# ML estimates for materials that may not exist (not calculations)

Within ML-DFT-r2SCAN, AsCsO8P2 [No. 147] (remark: without LO-TO splitting) is found to have a highest zone-center phonon frequency of 1247 cm-1.
F4H6N2Sn [No. 14] was studied in ML-r2SCAN+rVV10 (remark: without LO-TO splitting), where its highest zone-center phonon frequency equals 3576 cm-1.